# Neural-network predictions

Within ML-DFT-r2SCAN, Cu2 Mg1 Rh1 in Fm-3m is found to have a mean interband ε2 from 800 to 2500 nm of 24.2.
In1 Ir1 La3 Mg5 Sr1 in I-4 was studied in ML-DFT-r2SCAN, where its mean interband ε2 from 800 to 2500 nm equals 41.4.
Within ML-DFT-r2SCAN, Co1 Mn1 Pt2 in I4/mmm is found to have a mean interband ε2 from 800 to 2500 nm of 39.7.
Within ML-r²SCAN+rVV10, P2 Sb1 Sn3 in Fmm2 is found to have a mean interband ε2 from 800 to 2500 nm of 14.0.